# Predictions of a model fitted to DFT for materials that may not exist (not first-principles results)

Compound & Space group & Theory & Abbe number (ν$_{d}$) \\
\hline
rhombohedral CaPb$_{3}$Br$_{8}$ & R-3m & ML-r2SCAN+rVV10 shifted to the HSE06 gap & 17.3 \\